ML-HSE06 with spin–orbit coupling predicts that InP/Si0.15625Ge0.84375 on Si0.71875Ge0.28125(001) (remark: this method failed a lab check) has a barrier height for electrons going from the first layer to the second layer of 0.16 eV. ML-HSE06 with spin–orbit coupling predicts that an InGaSb (In content 25%)/In₀.₃₇₅Ga₀.₆₂₅As₀.₃₇₅Sb₀.₆₂₅ heterostructure (substrate: InAs(001)) (remark: this method failed a lab check) has a barrier height for electrons going from the first layer to the second layer of -0.35 eV. ML-HSE06 with spin–orbit coupling predicts that In0.5625Al0.0625Ga0.375As/In0.25Ga0.75P on GaAs0.3125P0.6875(001) (remark: this method failed a lab check) has a barrier height for electrons going from the first layer to the second layer of 0.60 eV. ML-HSE06 with spin–orbit coupling predicts that InAs/Hg0.5Cd0.5Se on InP(001) (remark: this method failed a lab check) has a barrier height for electrons going from the first layer to the second layer of -0.32 eV. ML-HSE06 with spin–orbit coupling predicts that an InAsP (P content 25%)/GaAsSb (Sb content 50%) heterostructure (substrate: InAs₀.₁₂₅P₀.₈₇₅(001)) (remark: this method failed a lab check) has a barrier height for electrons going from the first layer to the second layer of 0.49 eV. ML-HSE06 with spin–orbit coupling gives a HgCdSe (Hg content 25%)/In₀.₂₅Al₀.₆₂₅Ga₀.₁₂₅As₀.₃₁₂₅Sb₀.₆₈₇₅ heterostructure (substrate: GaSb(001)) (remark: this method failed a lab check) a barrier height for electrons going from the first layer to the second layer of 1.19 eV. ML-HSE06 with spin–orbit coupling predicts that a SiGe (Ge content 43.75%)/SiGe (Ge content 28.125%) heterostructure (substrate: ZnSe₀.₉₃₇₅Te₀.₀₆₂₅(110)) (remark: this method failed a lab check) has a barrier height for electrons going from the first layer to the second layer of -0.08 eV. ML-HSE06 with spin–orbit coupling gives a Si/SiGe (Ge content 25%) heterostructure (substrate: Si₀.₈₇₅Sn₀.₁₂₅(001)) (remark: this method failed a lab check) a barrier height for electrons going from the first layer to the second layer of 0.19 eV. ML-HSE06 with spin–orbit coupling gives GaP0.9375Sb0.0625/Al0.125Ga0.875As on GaP(110) (remark: this method failed a lab check) a barrier height for electrons going from the first layer to the second layer of -0.16 eV. ML-HSE06 with spin–orbit coupling predicts that an InGaP (In content 56.25%)/In₀.₈₇₅Ga₀.₁₂₅As₀.₈₇₅Sb₀.₁₂₅ heterostructure (substrate: InAs₀.₆₈₇₅Sb₀.₃₁₂₅(001)) (remark: this method failed a lab check) has a barrier height for electrons going from the first layer to the second layer of -0.39 eV. ML-HSE06 with spin–orbit coupling predicts that a Hg₀.₁₈₇₅Zn₀.₈₁₂₅Se₀.₁₈₇₅Te₀.₈₁₂₅/HgCdTe (Hg content 68.75%) heterostructure (substrate: MgTe(110)) (remark: this method failed a lab check) has a barrier height for electrons going from the first layer to the second layer of -0.44 eV. ML-HSE06 with spin–orbit coupling gives In0.1875Ga0.8125As/Al0.0625Ga0.9375P on GaAs(110) (remark: this method failed a lab check) a barrier height for electrons going from the first layer to the second layer of 0.27 eV.